formula	symmetry	method	shear modulus [GPa]
Zr2Rh2Ge	P4/mbm	ML-r2SCAN	48
BaMnTeO6	P312	ML-r2SCAN+U	47
BaNi2Al	Pmmn	ML-r2SCAN	22
Nb3MgC3	I4132	ML-r2SCAN	131
Ni2YLaTe5	P4mm	ML-r2SCAN+rVV10	25
RhIr3Zn12Sc4Lu12	P1	ML-PBEsol	38
VTa13B4C12	P-4	ML-r2SCAN	220
TaTi3RbSi6As2	Amm2	ML-r2SCAN	60
TiTaNiAu	P4mm	ML-r2SCAN	74
PtPdCoRu	Pmmm	ML-r2SCAN	108
Ir9Cu3Fe13In3	R3m	ML-r2SCAN	72
SnCdAg2Te3S	Cm	ML-r2SCAN+rVV10	12